Source of all values: a machine-learned model estimating the named method's output, not calculations or measurements. Some random noise has been added.

ML-predicted HSE06 full dissociation energy (cost of separating the cluster into a vacancy and individual dopants, all neutral) for a vacant site bordered by one Sb and two C in substitutional positions in Ge (Fd-3m): about 1.63 eV.
Our ML-predicted HSE06 estimate of the incremental binding energy (separate cluster and interstitial minus the combined complex, all neutral) for an interstitial Cu atom bound to a complex of one vacancy and two Ga on adjoining lattice sites in silicon is 2.6 eV.
Turning to the defect in Si made by adding Pt at an interstitial site to the vacancy-centred Al2V cluster (remark: all defects neutral), the ML-predicted HSE06 stepwise interstitial binding energy amounts to 4.0 eV.
For the association energy (energy released on pairing, with all species neutral) of interstitial Ti immediately neighbouring a single Zn interstitial in Ge, ML-predicted HSE06 yields 0.99 eV.
Method: ML-predicted HSE06; property: defect-pair binding energy (all species neutral, positive for attraction); structure: SiGe with Ta on the Si sublattice sitting right next to one Co atom in an interstitial position; value: 1.8 eV.
The ML-predicted HSE06 data give the pair binding energy (energy of the isolated neutral defects minus that of the neutral pair) for a substitutional Y atom adjacent to a single S interstitial in Si as 2.03 eV.
The ML-predicted HSE06 prediction for the incremental interstitial binding energy of the vacancy-dopant cluster SnV in silicon after capturing one Ru atom in an interstitial position (remark: all defects neutral) is 2.9 eV.
The ML-predicted HSE06 result for the total binding energy of a vacancy decorated with two Zn and one In on adjacent substitutional sites in germanium (remark: all defects neutral) is 3.0 eV.
The ML-predicted HSE06 result for the pair binding strength (energy by which the neutral pair lies below its separate neutral constituents) of a complex of substitutional Mo on the Ge site and Mo on the Ge sublattice at nearest-neighbour separation in Ge is 1.59 eV.
In the ML-predicted HSE06 description of Ba on a host lattice site with S on the Si sublattice as its nearest neighbour in silicon, the pair dissociation energy (energy needed to split the neutral pair into isolated neutral defects) is about 3.1 eV.
Checked the ML-predicted HSE06 defect binding energy (pair and separate parts all uncharged, positive means bound) for a single vanadium atom replacing Si as a nearest neighbour of substitutional O on the Ge site in SiGe, ordered as zinc blende (the real alloy is random) and got 2.1 eV.
In the case of a defect pair in SiGe, ordered as zinc blende (the real alloy is random) with the Re-on-Si substitution next to Cr at a site normally held by Si, the neutral-pair binding energy from ML-predicted HSE06 is 0.6 eV.
As for the nearest-neighbour configuration of a single Na atom replacing Si and a substitutional F atom in Si, the binding energy (neutral pair relative to its separate neutral parts, positive if bound) with ML-predicted HSE06 comes out at 3.8 eV.
Going by ML-predicted HSE06, the pair binding energy for Pd at a site normally held by Si with one Sc atom in an interstitial position as its nearest neighbour in Si (remark: all defects neutral) should be 1.97 eV.
System: a vacancy with two S and one Te on neighbouring lattice sites in Si (Fd-3m) (remark: all defects neutral); functional: ML-predicted HSE06; overall binding energy: 8.6 eV.
The table lists the ML-predicted HSE06 defect binding energy (pair and separate parts all uncharged, positive means bound) for a pair of adjacent defects in Ge comprising one Cr atom in an interstitial position and one S atom in an interstitial position as about 0.9 eV.
If ML-predicted HSE06 is used for an interstitial vanadium atom held at a vacancy decorated with one Zn on adjacent substitutional sites in Ge (Fd-3m) (remark: all defects neutral), the resulting binding energy of the added interstitial is 3.0 eV.
